A fitted model's guesses for possibly hypothetical materials (not calculations)

We ran ML-r2SCAN+rVV10 on a film of Fm-3m KF(100) on P42/n Hf3Ge(100) and found that its shortest interatomic distance across the interface is 2.1 angstrom.

We ran ML-r2SCAN+rVV10 on a film of P-3m1 La2O2Se(01-11) on I-42d CuInS2(101) and found that its shortest interatomic distance across the interface is 2.1 angstrom.

When a film of Fm-3m Co2MnSi(110) on R-3m LaSb5O12(10-14) is calculated with ML-r2SCAN+rVV10, the shortest interatomic distance across the interface is 1.8 angstrom.

We ran ML-r2SCAN+rVV10 on a film of P-3m1 La2O2Se(0001) on Fd-3m Ge(110) and found that its shortest interatomic distance across the interface is 1.9 angstrom.

When a film of Pmn21 Cu2MgSiS4(010) on Pnnm InS(010) is calculated with ML-r2SCAN+rVV10, the shortest interatomic distance across the interface is 2.3 angstrom.

We ran ML-r2SCAN+rVV10 on Fm-3m Cu(111) on Pmn21 Ag3PS4(010) and found that its shortest interatomic distance across the interface is 2.3 angstrom.

When a film of P-6m2 GaSe(0001) on Fm-3m Li2O(111) is calculated with ML-r2SCAN+rVV10, the shortest interatomic distance across the interface is 2.9 angstrom.

When Pm-3m PrHg(100) on Pna21 MgSiN2(010) is calculated with ML-r2SCAN+rVV10, the shortest interatomic distance across the interface is 2.4 angstrom.

We ran ML-r2SCAN+rVV10 on P63/mmc K3As(10-10) on P21/c BaO2H2(011) and found that its shortest interatomic distance across the interface is 2.6 angstrom.

We ran ML-r2SCAN+rVV10 on a film of Fm-3m Rb2S(111) on P63mc BeO(11-20) and found that its shortest interatomic distance across the interface is 3.0 angstrom.

When a film of F-43m AlSb(111)B on Fm-3m RbI(100) is calculated with ML-r2SCAN+rVV10, the shortest interatomic distance across the interface is 2.7 angstrom.

When a film of Fm-3m K2PtCl6(111) on P-3m1 CaMg2As2(0001), lattice match 2 is calculated with ML-r2SCAN+rVV10, the shortest interatomic distance across the interface is 2.4 angstrom.

We ran ML-r2SCAN+rVV10 on a film of P4/mmm NbIr(101) on Pmn21 AgCd2GaS4(100) and found that its shortest interatomic distance across the interface is 2.4 angstrom.

When a film of P-4m2 AlInAs2(100) [zincblende (110)] on Fm-3m Ir2P(100) is calculated with ML-r2SCAN+rVV10, the shortest interatomic distance across the interface is 2.4 angstrom.

We ran ML-r2SCAN+rVV10 on a film of Im-3m Nb(110) on Fm-3m Au(111) and found that its shortest interatomic distance across the interface is 2.7 angstrom.

We ran ML-r2SCAN+rVV10 on a film of Fm-3m Au(111) on Fm-3m K2Te(110) and found that its shortest interatomic distance across the interface is 2.8 angstrom.

We ran ML-r2SCAN+rVV10 on a film of Pmc21 ScAlN2(110) [wurtzite (10-10)] on Pnma MoO3(100) and found that its shortest interatomic distance across the interface is 1.9 angstrom.

When P-3m1 Ta2C(0001) on R-3c Al2O3(0001) is calculated with ML-r2SCAN+rVV10, the shortest interatomic distance across the interface is 2.4 angstrom.

When I-42d AgAlTe2(110) on I-42d SiO2(100) is calculated with ML-r2SCAN+rVV10, the shortest interatomic distance across the interface is 1.7 angstrom.

We ran ML-r2SCAN+rVV10 on R-3m RbTmO2(0001) on Fm-3m Li2O(111) and found that its shortest interatomic distance across the interface is 3.0 angstrom.

We ran ML-r2SCAN+rVV10 on a film of I4/mmm In(110) on P-3m1 CaCd2As2(0001) and found that its shortest interatomic distance across the interface is 2.9 angstrom.

When a film of F-43m ZnS(110) on P-3m1 Ge2As2Se5(0001) is calculated with ML-r2SCAN+rVV10, the shortest interatomic distance across the interface is 3.2 angstrom.

We ran ML-r2SCAN+rVV10 on Pnma Sr2Sn(001) on I-42d AgGaSe2(101) and found that its shortest interatomic distance across the interface is 2.6 angstrom.

When a film of F-43m AlP(110) on P-3m1 PtS2(0001) is calculated with ML-r2SCAN+rVV10, the shortest interatomic distance across the interface is 2.7 angstrom.